Estimated by a model fitted to DFT

| Crystal | Symmetry | Case | Theory | Remark | Result |
|---|---|---|---|---|---|
| monoclinic ZrO2 | P21/c | Ca on Zr's site next to interstitial Zr | ML-HSE06 hybrid DFT | shallow levels aren't counted | transition level above valence band (0/-1) 4.65 eV |
| diamond cubic silicon | - | (N$_\text{i}$–F$_\text{i}$) defect complex | ML-HSE06 hybrid DFT | - | binding energy (positive if they attract) (Fermi level at the conduction band's bottom) 1.47 eV |
| wurtzite GaN | P63mc | Y on Ga's site next to interstitial F | estimated HSE06 hybrid DFT | shallow levels aren't counted | transition level above valence band (0/-1) 0.63 eV |
| hexagonal beryllium oxide | P6$_3$mc | v$_\text{O}$-mediated Br$_\text{O}$ diffusion, wurtzite, 1+ charge state | surrogate r2SCAN meta-GGA | - | migration barrier 5.3 eV |
| α-quartz silica | - | (Te$_\text{O}$–P$_\text{Si}$) defect complex | ML-HSE06 hybrid DFT | - | binding energy (positive if they attract) (P_Si(+1) + Te_O(+1) → P_Si–Te_O(+2)) -0.7 eV |
| zinc-blende GaAs | F-43m | interstitial H next to interstitial O | ML-HSE06 hybrid DFT | shallow levels aren't counted | transition level above valence band (+1/-1) 1 eV |
| β-silicon nitride | - | (Al$_\text{Si}$–Al$_\text{Si}$) defect complex | surrogate HSE06 hybrid DFT | - | binding energy (positive if they attract) (Al_Si(0) + Al_Si(0) + h⁺ → Al_Si–Al_Si(+1)) 0.33 eV |
| w-aluminum nitride | - | (v$_\text{Al}$–Fe$_\text{Al}$) defect complex | estimated HSE06 hybrid DFT | - | binding energy (positive if they attract) (Fe_Al(0) + v_Al(-3) → Fe_Al–v_Al(-3)) 0.36 eV |
| theta-alumina | - | (N$_\text{i}$–Fe$_\text{Al}$) defect complex | ML-HSE06 hybrid DFT | - | binding energy (positive if they attract) (Fe_Al(0) + N_i(0) → Fe_Al–N_i(0)) 0.68 eV |
| zinc-blende indium phosphide | - | (v$_\text{In}$–N$_\text{P}$) defect complex | ML-HSE06 hybrid DFT | shallow levels aren't counted | transition level above valence band (-1/-2) 0.65 eV |
| tetragonal hafnium silicate | I4$_1$/amd | (Te$_\text{O}$–Sr$_\text{Si}$) defect complex | ML-predicted HSE06 hybrid DFT | shallow levels aren't counted | transition level above valence band (+3/+2) 1.05 eV |
| BN | F-43m | Fe on B's site next to Hf on B's site | ML-predicted HSE06 hybrid DFT | shallow levels aren't counted | transition level above valence band (0/-1) 5.16 eV |